Machine-learning estimates for possibly hypothetical materials (not calculations).

ML-r²SCAN with HSE06 band edges predicts that a Cl substitutional on O (ClO) in Ba3O16RaZr6 [No. 15] (remark: further charges may be stable) has a (1+/0) donor level above the valence band of 4.6 eV. ML-DD-RSH-CAM predicts that a Sb antisite on the Cs site (SbCs) in CsInSb4 [No. 43] (remark: further charges may be stable) has a (1+/0) donor level above the valence band of 0.4 eV. ML-r²SCAN with HSE06 band edges predicts that a La antisite on the Ga site (LaGa) in lanthanum gallate (LaGaO3) [No. 167] (remark: further charges may be stable) has a (1+/0) donor level above the valence band of 0.9 eV. ML-r²SCAN+rVV10 with HSE06 band edges predicts that a Te antisite on the Zn site (TeZn) in Mg3Te4Zn [No. 215] (remark: further charges may be stable) has a (1+/0) donor level above the valence band of 0.7 eV. ML-HSE06 hybrid DFT gives interstitial O (O_{i}) in C30H36N2O2 [No. 2] (remark: further charges may be stable) a (1+/0) donor level above the valence band of 0.3 eV. ML-HSE06 hybrid DFT gives a Ge antisite on the N site (GeN) in GeN6Zn7 [No. 60] (remark: further charges may be stable) a (1+/0) donor level above the valence band of 1.0 eV. ML-r²SCAN with HSE06 band edges predicts that Fe on Ga's site in Ga7AlO12 [P-1] (remark: further charges may be stable) has a (1+/0) donor level above the valence band of 1.3 eV. ML-r²SCAN with HSE06 band edges gives interstitial Si (Si_{i}) in gamma-magnesium orthosilicate (remark: further charges may be stable) a (1+/0) donor level above the valence band of 5.0 eV. ML-r²SCAN with HSE06 band edges gives interstitial H in Ba3SrZn2W2O12 [R3m] (remark: further charges may be stable) a (1+/0) donor level above the valence band of 3.8 eV. ML-r²SCAN with HSE06 band edges predicts that a N substitutional on O (NO) in CaFe2O4-type strontium yttrium oxide (remark: further charges may be stable) has a (1+/0) donor level above the valence band of 1.3 eV. ML-HSE06 hybrid DFT gives a Br substitutional on O (Br_{O}) in lutetium orthovanadate (LuVO4) [No. 88] (remark: further charges may be stable) a (1+/0) donor level above the valence band of 2.5 eV. ML-r²SCAN with HSE06 band edges gives an Y substitutional on Ga (YGa) in Ba2Ga6O11 [No. 58] (remark: further charges may be stable) a (1+/0) donor level above the valence band of 0.9 eV.